{"compound": "Sb4Te7Zn", "space_group": "P-3m1", "system": "neutral V_Sb defect, Sb-rich", "method": "ML-r²SCAN+rVV10", "formation energy [eV]": 0.48}
{"compound": "V8GaN4", "space_group": "P63/mmc", "system": "neutral N vacancy, N-rich", "method": "ML-DFT-r2SCAN", "formation energy [eV]": 2.83}
{"compound": "V-Rh compound VRh", "space_group": "Pm-3m", "system": "neutral Vac_Rh defect, Rh-rich", "method": "ML-DFT-r2SCAN", "formation energy [eV]": 2.21}
{"compound": "N2SSc4Si", "space_group": "P-6m2", "system": "neutral V_N defect, N-rich", "method": "ML-DFT-r2SCAN", "formation energy [eV]": 4.77}
{"compound": "NaInS2", "space_group": "R-3m", "system": "neutral In vacancy, In-rich", "method": "ML-DFT-r2SCAN", "formation energy [eV]": 5.24}
{"compound": "ordered Sr0.25Ca0.75F2", "space_group": "Pm-3m", "system": "neutral V_Ca defect, Ca-rich", "method": "ML-DFT-r2SCAN", "formation energy [eV]": 14.24}
{"compound": "CaRu2P2", "space_group": "I4/mmm", "system": "neutral Ca vacancy, Ca-rich", "method": "ML-DFT-r2SCAN", "formation energy [eV]": 3.31}
{"compound": "Ag-Zn compound AgZn2", "space_group": "C2/m", "system": "neutral V_Ag defect, Ag-rich", "method": "ML-DFT-r2SCAN", "formation energy [eV]": 0.49}
{"compound": "HfTa23C12", "space_group": "P3m1", "system": "neutral C vacancy, C-rich", "method": "ML-DFT-r2SCAN", "formation energy [eV]": 2.40}
{"compound": "Ca8H12N4", "space_group": "P-1", "system": "neutral V_N defect, N-rich", "method": "ML-r²SCAN+rVV10", "formation energy [eV]": 2.20}
{"compound": "Bi2SSe2", "space_group": "R-3m", "system": "neutral V_Bi defect, Bi-rich", "method": "ML-r²SCAN+rVV10", "formation energy [eV]": 2.95}
{"compound": "Ag6Al3AuCa2Zn6", "space_group": "Amm2", "system": "neutral V_Zn defect, Zn-rich", "method": "ML-DFT-r2SCAN", "formation energy [eV]": 0.70}
{"compound": "S5Se3ThW6", "space_group": "R3", "system": "neutral V_Se defect, Se-rich", "method": "ML-r²SCAN+rVV10", "formation energy [eV]": 3.70}
{"compound": "BaTcO3 (barium technetium oxide)", "space_group": "Imma", "system": "neutral V_O defect, O-rich", "method": "ML-DFT-r2SCAN", "formation energy [eV]": 4.60}
{"compound": "In2AlAs3 (indium aluminum arsenide)", "space_group": "Imm2", "system": "neutral V_As defect, As-rich", "method": "ML-DFT-r2SCAN", "formation energy [eV]": 2.98}
{"compound": "Ho3Sb2Sn9", "space_group": "Immm", "system": "neutral V_Ho defect, Ho-rich", "method": "ML-DFT-r2SCAN", "formation energy [eV]": 2.72}
{"compound": "F2OSb2Sr2Ti2", "space_group": "I4/mmm", "system": "neutral V_Ti defect, Ti-rich", "method": "ML-DFT-r2SCAN", "formation energy [eV]": 2.40}
{"compound": "Au4Fe2Mo3P", "space_group": "Pm-3n", "system": "neutral V_P defect, P-rich", "method": "ML-DFT-r2SCAN", "formation energy [eV]": 2.10}
{"compound": "CuSc2Se4 (copper scandium selenide)", "space_group": "Fd-3m", "system": "neutral V_Cu defect, Cu-rich", "method": "ML-r²SCAN+rVV10", "formation energy [eV]": 1.49}
{"compound": "Cr-Nb compound CrNb3", "space_group": "Pm-3m", "system": "neutral V_Nb defect, Nb-rich", "method": "ML-DFT-r2SCAN", "formation energy [eV]": 2.79}
{"compound": "Mg-Rh-Bi compound Mg3Rh3Bi", "space_group": "R-3m", "system": "neutral V_Mg defect, Mg-rich", "method": "ML-DFT-r2SCAN", "formation energy [eV]": 2.02}
{"compound": "BaCuO2 (barium copper oxide)", "space_group": "P4/mmm", "system": "neutral V_Ba defect, Ba-rich", "method": "ML-DFT-r2SCAN", "formation energy [eV]": 7.35}
{"compound": "Y2IrSi2 (yttrium iridium silicide)", "space_group": "C2/m", "system": "neutral V_Y defect, Y-rich", "method": "ML-DFT-HSE06", "formation energy [eV]": 3.79}
{"compound": "AsO6SbZn", "space_group": "P-31c", "system": "neutral V_O defect, O-rich", "method": "ML-DFT-r2SCAN", "formation energy [eV]": 3.54}